Estimates, from a fitted model

Columns: ML-estimated atomic volume [Å³]; ML-estimated bulk modulus [GPa]; ML-estimated thermal conductivity κ [W/mK]; ML-estimated melting temperature [kelvins]; ML-estimated highest phonon frequency [cm⁻¹]
Fe$_2$Rb$_2$H$_2$I$_4$Br$_2$O is 29.4 15 0.71 650 1023
SrNaPO4 (Pnma) is 12.82 72 1.93 1600 1099
ErH2BrO2 is 12.71 57 1.70 1000 2341
RbC$_2$S$_6$N$_7$ is 18.33 12 1.76 440 2083
Cu$_2$YCa$_2$BO$_7$ is 11.87 110 3.16 1700 1099
Bi$_3$TaO$_7$ is 14.67 80 0.97 1500 838
cesium samarium silver selenide CsSm₂AgSe₄ is 28.9 43 0.91 1500 186
Ba$_5$Sb$_3$O$_{12}$F is 17.09 80 1.55 1900 818
CsRbC4O4F2 is 16.50 18 1.35 580 1746
AgMgH3 is 10.26 51 4.28 760 1435
YbTi$_{1.9}$Mg$_{0.1}$Al$_{20}$ is 17.19 90 17.4 1200 395
Ce4GaSiN5 is 15.51 130 2.52 2000 753
ZrH$_2$SO$_6$ is 11.10 58 2.80 1000 2745
BiNbGd$_2$O$_7$ is 13.88 130 1.08 1800 800
sodium terbium iron iodide NaTb₆FeI₁₂ is 37.1 20 0.56 1100 212
CuH6WO7 is 9.41 42 2.11 730 3281
BaO$_4$ is 15.84 44 1.43 930 1153
Gd$_2$La$_2$Ge$_3$ is 26.9 63 1.49 1700 201
AlC is 10.82 180 24.3 2100 877
Hf$_2$Rb$_3$P$_5$S$_{18}$ is 26.2 18 0.94 1000 604
KLiGe4O9 is 12.79 79 2.75 1400 977
Pb$_4$IrHo is 25.0 75 10.1 1100 162
Cu$_{13}$Ge$_3$BiS$_{16}$ is 18.63 74 1.66 1100 386
CoRbPO$_4$ is 15.42 42 2.15 1200 1119
Si10H8CrI2O2F2 is 17.89 17 2.19 650 2172
CsGaF4 is 16.83 34 1.65 920 594
Ag$_2$ClF is 18.09 52 0.81 700 206
monoclinic ZrNa$_2$Cl$_6$ (No. 14) is 26.1 15 1.12 820 337
Y$_2$Te$_3$ is 33.5 39 1.69 1800 178
Pb5O4 is 20.7 27 1.56 990 445
GaZn$_2$NbO$_6$ is 10.82 170 2.79 1700 781
La$_3$GeBr$_3$ is 32.5 39 2.21 1400 193